Surrogate-model predictions

I4/mcm Ta2Si(101) on P21/c TaON(100)
functional: ML-r2SCAN+rVV10
remark: this method failed a lab check: work of separation
work of interfacial separation: 2.48 J m⁻²

Ru<sub>7</sub>B<sub>3</sub> (0001) (P6<sub>3</sub>mc)/SrSn<sub>2</sub>As<sub>2</sub> (0001) (R-3m)
functional: ML-r2SCAN+rVV10
work of interfacial separation: 2.31 J m⁻²

BaSnO<sub>3</sub> (100) (Pm-3m)/FeAs<sub>2</sub> (101) (Pnnm)
functional: ML-r2SCAN+rVV10
work of interfacial separation: 2.04 J m⁻²

TlSe (211) (I4/mcm)/SiSe<sub>2</sub> (110) (Ibam)
functional: ML-r2SCAN+rVV10
work of interfacial separation: 0.25 J m⁻²

Pnma PtSi(101) on Fm-3m PbS(110)
functional: ML-r2SCAN+rVV10
remark: this method failed a lab check: work of separation
work of interfacial separation: 1.1 J m⁻²

Fm-3m Co2MnGe(110) on P63/mmc Ti(10-10)
functional: ML-r2SCAN+rVV10
work of interfacial separation: 4.6 J m⁻²

P4/mbm YB4(100) on Pm-3m BaSnO3(100)
functional: ML-r2SCAN+rVV10
remark: this method failed a lab check: work of separation
work of interfacial separation: 3.27 J m⁻²

BaF<sub>2</sub> (110) (fluorite type)/W (110) interface
functional: ML-r2SCAN+rVV10
remark: this method failed a lab check: a work of adhesion's change between two substrates
work of separation (WoS): 0.61 J m⁻²

SrO (100) (Fm-3m)/BaCO<sub>3</sub> (101) (Pnma)
functional: ML-r2SCAN+rVV10
work of interfacial separation: 0.51 J m⁻²

ScB<sub>2</sub> (11-20) (P6/mmm)/MgB<sub>2</sub> (10-10) (P6/mmm)
functional: ML-r2SCAN+rVV10
work of interfacial separation: 4.43 J m⁻²

P42/mnm RuO2(100) on P21/m PbTi3O7(100)
functional: ML-r2SCAN+rVV10
remark: this method failed a lab check: work of separation
work of interfacial separation: 0.51 J m⁻²

CoGe<sub>2</sub> (110) (Cmce)/CuGaSe<sub>2</sub> (101) (I-42d)
functional: ML-r2SCAN+rVV10
remark: this method failed a lab check: work of separation
work of interfacial separation: 1.4 J m⁻²

K (111) (Im-3m)/LaRh<sub>2</sub> (100) (Fd-3m)
functional: ML-r2SCAN+rVV10
work of interfacial separation: 1.03 J m⁻²

Ti<sub>3</sub>AlC (100) (Pm-3m)/SnTe (100) (Fm-3m)
functional: ML-r2SCAN+rVV10
remark: this method failed a lab check: work of separation
work of interfacial separation: 1.83 J m⁻²

Ta<sub>2</sub>C (0001) (anti-CdI2 type)/Pb (111) interface
functional: ML-r2SCAN+rVV10
remark: this method has passed no lab check, and failed one on pairs that react
work of separation (WoS): 2.69 J m⁻²

HfSiO<sub>4</sub> (110) (I4<sub>1</sub>/amd)/AlGaN<sub>2</sub> (100) (Pmc2<sub>1</sub>) [wurtzite (11-20)]
functional: ML-r2SCAN+rVV10
work of interfacial separation: 1.21 J m⁻²